Surrogate-model predictions

Pnma IrGe(001) on P63/mmc Lu(10-11) by ML-r2SCAN+rVV10 -> interface separation energy 4.22 J/m^2
Zr2InN(0001) on PdAs2(111) by ML-r2SCAN+rVV10 -> interface separation energy 3.76 J/m^2
TmAu(110) on CuAl2(101) by ML-r2SCAN+rVV10 -> interface separation energy 2.4 J/m^2
Fe3Al2Si4(021) on CuRhO2(10-14) by ML-r2SCAN+rVV10 (remark: this method failed a lab check: work of separation) -> interface separation energy 3.09 J/m^2